formula	functional	remark	result
cubic Na2Se (110)/monoclinic HfO2 (10-1) heterostructure	ML-r²SCAN+rVV10 with HSE06 band edges	-	valence band offset (Na2Se relative to HfO2) 1.6 eV
P-1 Te3SeO8(001) on P21/c LaTaO4(100)	ML-r²SCAN+rVV10 with HSE06 band edges	-	valence band offset (Te3SeO8 relative to LaTaO4) 0.3 eV
R-3 MgTiO3(0001) on Fm-3m Na2Se(111)	ML-r²SCAN+rVV10 with HSE06 band edges	-	valence band offset (MgTiO3 relative to Na2Se) -2.0 eV
cubic CuI (110)/tetragonal Ga2AsP (001) [zincblende (100)] heterostructure	ML-r²SCAN+rVV10 with HSE06 band edges	-	valence band offset (CuI relative to Ga2AsP) -0.1 eV
orthorhombic LaAsTe (101)/cubic SrS (100) heterostructure	ML-r²SCAN+rVV10 with HSE06 band edges	-	valence band offset (LaAsTe relative to SrS) 1.7 eV
tetragonal LaOF (101)/monoclinic MgWO4 (010) heterostructure	ML-r²SCAN+rVV10 with HSE06 band edges	-	valence band offset (LaOF relative to MgWO4) 0.8 eV
cubic Na2S (110)/cubic Cu3NbSe4 (110) heterostructure	ML-r²SCAN+rVV10 with HSE06 band edges	-	valence band offset (Na2S relative to Cu3NbSe4) -0.8 eV
cubic CeO2 (111)/orthorhombic BaCO3 (001) heterostructure	ML-r²SCAN+rVV10 with HSE06 band edges	-	valence band offset (CeO2 relative to BaCO3) -0.9 eV
zircon-type HfSiO4 (100)/monoclinic As2Te3 (100) heterostructure	ML-r²SCAN+rVV10 with HSE06 band edges	-	valence band offset (HfSiO4 relative to As2Te3) -3.9 eV
pyrochlore Gd2Sn2O7 (110)/cubic CdSe (100) heterostructure	ML-r²SCAN+rVV10 with HSE06 band edges	4f levels left out	valence band offset (Gd2Sn2O7 relative to CdSe) -1.8 eV
Fm-3m ThO2(111) on Fm-3m PbS(100)	ML-r²SCAN+rVV10 with HSE06 band edges	-	valence band offset (ThO2 relative to PbS) -2.6 eV
olivine-type BeAl2O4 (100)/tetragonal CdZnTe2 (100) [zincblende (110)] heterostructure, lattice match 2	ML-r²SCAN+rVV10 with HSE06 band edges	-	valence band offset (BeAl2O4 relative to CdZnTe2) -2.5 eV